Estimates for ideal, clean interfaces

With ML-estimated r²SCAN+rVV10, we obtain for Fm-3m Al(100) grown on Im-3m Li(100) an ideal work of separation (W_sep) of 1.71 J/m2.